# Output of a DFT surrogate for real and hypothetical materials (not calculations)

formula	space group	case	method	remark	result
BBa$_{3}$Mg$_{4}$O$_{12}$Sb$_{3}$	P2/m	-	ML-r2SCAN+rVV10	without LO-TO splitting	maximum zone-center phonon frequency (no LO-TO splitting) 1163 cm^-1
amorphous As6Se52Te42	-	-	ML-r2SCAN+rVV10	a learned potential made the glass	mass density ρ$_{m}$ 5.03 g cm⁻³
K2ThTe3	P21/m	(20-1) surface	ML-r2SCAN+rVV10	-	surface energy per unit area 0.33 J/m^2
HfY on amorphous HfSiO4	-	-	ML-DFT-r2SCAN	a learned potential made the glass; this method failed a lab check	effective metal work function 3.71 eV
Mg$_{2}$Te$_{3}$Zn	Cc	(010) surface, from the bulk band edges	ML-DFT-HSE06	-	ionization energy 6.17 eV
N$_{7}$O$_{2}$ScSi$_{5}$Sr	P1	-	ML-DFT-r2SCAN	-	E$_{f}$ -1.84 eV atom⁻¹
Ta2Mn3O8	C2/m	-	ML-DFT-r2SCAN	-	average electron effective mass 1.92 mₑ
amorphous Si$_{28}$As$_{3}$Se$_{69}$	-	-	ML-r2SCAN+rVV10	a learned potential made the glass	modulus of elasticity 12.0 GPa
Ca$_{2}$FFeO$_{3}$	P4/nmm	(101) surface, from the bulk band edges	ML-r2SCAN+U	-	ionization energy 4.75 eV
amorphous Si0.8Zn0.2O1.8 on Si	-	-	ML-r2SCAN with hybrid band edges	a learned potential made the glass; this method failed a lab check	conduction band offset (Si$_{0.8}$Zn$_{0.2}$O$_{1.8}$ relative to Si) 2.09 eV
Cr$_{3}$Ga on a CdTe(110) substrate	-	-	ML-DFT-r2SCAN	-	interface energy 1.71 J/m^2
BiInO$_{6}$U	P-31c	-	ML-DFT-HSE06	-	predicted band-gap energy 2.84 eV